These calculated values have been blurred a little, so none is exact.

Approximate r2SCAN meta-GGA | diffusion of the O<sub>N</sub>-V<sub>N</sub> complex in hexagonal AlN (P6<sub>3</sub>mc, wurtzite, q=+2) (remark: The guest and the vacancy have formal charges of one sign, so they may repel, and be kept together only by the definition) | (0 0 1) in-plane migration barrier | about 4.4 eV
The E<sub>m</sub> (3D) for vanadium interstitial migration in cubic GaAs (F-43m, zinc-blende, q=+2, unpaired electrons: 3), according to approximate r2SCAN meta-GGA, is 1.4 eV.
The entry for Ag interstitial migration in rhombohedral Al<sub>2</sub>O<sub>3</sub> (R-3c, corundum, q=+1) records the approximate r2SCAN meta-GGA (0 0 1) in-plane migration barrier as about 1.01 eV.
Property: E<sub>mig</sub> along [1 -1 -1]; system: diffusion of the N<sub>O</sub>-V<sub>O</sub> complex in cubic Y<sub>3</sub>Al<sub>5</sub>O<sub>12</sub> (Ia-3d, garnet, q=-1) (remark: At the highest saddle the closed shell isn't the lowest electronic state); approximate r2SCAN meta-GGA value: 3.66 eV.
The value we adopt for the approximate HSE06 hybrid DFT (0 0 1) in-plane migration barrier of Si interstitial migration in hexagonal AlN (P6<sub>3</sub>mc, wurtzite, q=+4) (remark: r2SCAN's barrier changed by +0.40 eV from the smaller supercell to the larger, so it may not be converged in the cell's size) is 3.0 eV.
In the case of Pd interstitial migration in cubic Si (Fd-3m, diamond-cubic, q=0), the E<sub>m</sub> (3D) from approximate HSE06 hybrid DFT is 0.5 eV.
Evaluating the E<sub>m</sub> (3D) for Sb interstitial migration in cubic MgO (Fm-3m, rock-salt, q=+5) (remark: 1 of the search's elastic bands or relaxations gave no result, which could hide a lower path; In r2SCAN another form that isn't compact lies up to 0.5 eV below the one that the barrier counts from) with approximate HSE06 hybrid DFT gives about 3.68 eV.
For the E<sub>mig</sub> along [0 0 1] of B interstitial migration in hexagonal Si<sub>3</sub>N<sub>4</sub> (P6<sub>3</sub>/m, β-phase, q=-1), approximate HSE06 hybrid DFT yields 0.77 eV.
Approximate r2SCAN meta-GGA | diffusion of the Cl<sub>O</sub>-V<sub>O</sub> complex in cubic Y<sub>2</sub>O<sub>3</sub> (Ia-3, bixbyite, q=+1) (remark: At the highest saddle the closed shell isn't the lowest electronic state; If the spin changes on the way, to 2 unpaired electrons, the barrier in r2SCAN could be as low as 2.29 eV) | E<sub>m</sub> (3D) | 2.92 eV
Estimated E<sub>m</sub> (3D) for diffusion of the Li<sub>Zn</sub>-V<sub>Zn</sub> complex in cubic ZnSe (F-43m, zinc-blende, q=-3) (remark: The guest and the vacancy have formal charges of one sign, so they may repel, and be kept together only by the definition) (approximate HSE06 hybrid DFT): 0.9 eV.
Next is Ge interstitial migration in cubic GaAs (F-43m, zinc-blende, q=0), where approximate HSE06 hybrid DFT puts the E<sub>m</sub> (3D) at 0.9 eV.
Estimated E<sub>m</sub> (3D) for diffusion of the Se<sub>Si</sub>-V<sub>Si</sub> complex in cubic Si (Fd-3m, diamond-cubic, q=0, unpaired electrons: 2) (remark: If the spin changes on the way, to 0 unpaired electrons, the barrier in r2SCAN could be as low as 2.00 eV; If the spin changes on the way, to 0 unpaired electrons, the barrier in HSE06 could be as low as 2.01 eV) (approximate HSE06 hybrid DFT): about 2.4 eV.
